Machine-learning estimates, not calculations

4H-SiC, interstitially diffusing Ta carrying total charge +3
functional: ML-estimated r2SCAN
migration barrier: 2.27 eV